Source of all values: a machine-learned model estimating the named method's output, not calculations or measurements. Some random noise has been added.

The predicted separation energy per unit area (after relaxation, impurity kept on the side that minimizes the energy) for the Os(0001)/Ta₂C(011̄2) (anti-CdI2 structure) interface after the addition of N impurities at 5.5e14 cm⁻² (remark: not checked against measurements), using ML-predicted r2SCAN, is about 2.53 J/m².
Question: For Cu(111) on TeO₂(101) (paratellurite structure) with 0.69 ML of B trapped beneath the film (remark: not checked against measurements), what is the relaxed separation work (lower of the values for leaving the impurity on the film or on the substrate) in ML-predicted r2SCAN? Answer: about 1.65 J/m².
Going by ML-predicted r2SCAN, the work of separation (relaxed, with the impurity staying on whichever surface gives the lower energy) for C-ended WC(0001) (tungsten carbide structure) coated with Os(0001), with O at 6.8 atoms per nm² at the boundary (remark: not checked against measurements) should be about 1.1 J/m².
With exchange and correlation described by ML-predicted r2SCAN, the relaxed work of separation (impurity left on the energetically preferred surface) for an interface holding 4.1 O atoms per square nanometre between Sn(100) and CoSi₂(111) (fluorite structure) (remark: not checked against measurements) is 1.15 J/m².
We report the ML-predicted r2SCAN+rVV10 work of separation (relaxed, with the impurity staying on whichever surface gives the lower energy) for Co(0001) on LaScO₃(100) (orthorhombic perovskite structure) with S at an areal density of 10.2 nm^-2 trapped beneath the film (remark: this method failed a lab check: a work of adhesion's change between two substrates) as about 0.4 J/m².
Evaluating the interfacial work of separation (both surfaces relaxed, impurity retained by the one that binds it more strongly) for Sn(100) in contact with SnO₂(101) (rutile structure) across an interface containing F at a coverage of 2/3 ML (remark: not checked against measurements) with ML-predicted r2SCAN gives 1.60 J/m².
Density functional theory with ML-predicted r2SCAN puts the work of separation (relaxed, with the impurity staying on whichever surface gives the lower energy) for SiO₂(101) (α-cristobalite structure) covered first with 4.9 atoms of Al per square nanometre and then with Au(001) (remark: not checked against measurements) at about 0.0 J/m².
Q: What is the ML-predicted r2SCAN+rVV10 impurity-modified work of separation for the Cr(110)/TiN(110) (rock salt structure) junction incorporating Si at a coverage of 0.17 ML (remark: this method has passed no lab check, and failed one on pairs that react)? A: 3.3 J/m².
With the ML-predicted r2SCAN functional, the relaxed work of separation (impurity left on the energetically preferred surface) for Al₂O₃(112̄0) (corundum structure) coated with Pt(111), with 0.91 ML of S at the boundary (remark: not checked against measurements) works out to about 0.1 J/m².
Here the relaxed work of adhesion for Co(0001)/CeO₂(111) (fluorite structure) with 3.9 atoms/nm² of O between film and substrate (remark: not checked against measurements) is given by ML-predicted r2SCAN as 1.41 J/m².
For a system consisting of the Re(0001)/WO₃(010) (monoclinic tungsten trioxide structure) junction incorporating 4.5 O atoms per square nanometre (remark: this method failed a lab check: a work of adhesion's change between two substrates), the ML-predicted r2SCAN+rVV10 film-substrate work of separation (including relaxation, with the impurity remaining on the surface where it is more stable) is about 0.98 J/m².
Checked the ML-predicted r2SCAN interfacial work of separation for a layer of Rh(111) on a substrate of IrO₂(101) (rutile structure) with 4.1e14 Si atoms per square centimetre sandwiched between them (remark: not checked against measurements) and got 1.7 J/m².
Applied to the Cu(001)-on-CoSi(110) (FeSi structure) interface carrying an amount of Si equivalent to 1/3 ML (remark: not checked against measurements), ML-predicted r2SCAN gives the work of separation after relaxation as about 2.72 J/m².
If you need the relaxed separation work for CuPd(110) on RuO₂(100) (rutile structure) with H impurities at 7.2e14 cm⁻² where the two meet (remark: this method has passed no lab check, and failed one on pairs that react), ML-predicted r2SCAN+rVV10 gives 1.5 J/m².
